Task: estimate the ML-r2SCAN+rVV10 result for amorphous 48.1Al2O3-51.9TiO2 (mol%) (remark: a learned potential made the glass).
Answer: density 3.49 g/cm³

Task: estimate the ML-r2SCAN+rVV10 result for amorphous 59La2O3-41Bi2O3 (mol%) (remark: a learned potential made the glass).
Answer: density 7.01 g/cm³

Q: What does ML-r2SCAN+rVV10 give for amorphous Al51Te23Ge16Bi10 oxide (remark: a learned potential made the glass)?
A: The density is 4.67 g/cm³.

Task: estimate the ML-r2SCAN+rVV10 result for amorphous La65Ni35 oxide (remark: a learned potential made the glass).
Answer: density 6.19 g/cm³